These calculated values have been blurred a little, so none is exact.

With approximate r2SCAN, the ΔE_seg per defect for a Σ5(310) grain boundary in Mo with S in hole 3 is about -2.68 eV.
Approximate HSE06 predicts the donor ionization energy (0/1+) for Be-site Li adjacent to Be-site Li in bromellite (BeO) to be 9.8 eV.
The predicted [0 0 1] migration barrier for interstitial Co diffusion in rutile SnO2 (doubly positive, unpaired electrons: 3), using approximate r2SCAN, is 0.17 eV.
The approximate HSE06 functional places the complex binding energy (neutral defects, energy released on pairing) for Hf-site Sc adjacent to O-site N in ferroelectric orthorhombic HfO2 at about 2.11 eV.
For reference, the approximate r2SCAN ΔE_seg per defect for a Mo Σ3(111) grain boundary with C at interstitial site 3 (2-fold supercell) is about -0.86 eV.
Note on Sb for Ge in plane 1 (site 3, with 1 Ti, 2 Ge and 1 Si as neighbours) at a contact of amorphous Ti0.33(Si,Ge)0.67 on Si0.5Ge0.5, sample 2: ΔΦ_Bn with approximate HSE06 + SOC is -0.38 eV.
Approximate r2SCAN | a Σ17(410) grain boundary in Rh with N in hole 1 and O in hole 3 and its roomy atom taken out and N for its tight atom | ΔE_seg per defect | -1.46 eV
Modelling the Ru host with N solute at T = 400 K with approximate r2SCAN, one finds that the intergranular segregation free energy is -1.04 eV.
Next is Si on Hf's site next to a vacancy of Zr in HfZrO4 (Pc, an ordered alloy) (remark: Si_Hf–v_Zr can rearrange into a lower defect), where approximate HSE06 puts the metastable ε(3-/2-) − E_v at 1.01 eV.
With approximate r2SCAN, the upper-bound migration energy E_m parallel to the (2 0 -1) plane for interstitial La diffusion in θ-Al2O3 (triply positive) is about 2.85 eV.
For Cd(0001) deposited on ZnWO4(010) (wolframite structure), we find the approximate r²SCAN+rVV10 with HSE06 band edges Schottky barrier height for electrons to be 0.55 eV.
The table lists the approximate r2SCAN E(d = 2.95 Å) − E(nearest pair) for q = 0 (lowest found) for a substitutional P atom adjacent to a substitutional B atom in C (Fd-3m) as about -0.19 eV.
System: Al-site Zn adjacent to Al-site Be in aluminum nitride AlN; functional: approximate HSE06; E_c − ε(2-/1-): 3.62 eV.
Approximate r2SCAN puts the upper bound on the 3D migration barrier for H migration by the interstitial mechanism in GaN (P63mc, wurtzite, charge +1) at about 1.07 eV.
